According to ML-DFT (r2SCAN), ZrOs on amorphous ZrO2 (remark: a learned potential made the glass; this method failed a lab check) has an effective work function of 3.76 eV.
According to ML-DFT (r2SCAN), the a-ZrO₂/Sc₃Mo interface (remark: a learned potential made the glass; this method failed a lab check) has an effective work function of 3.58 eV.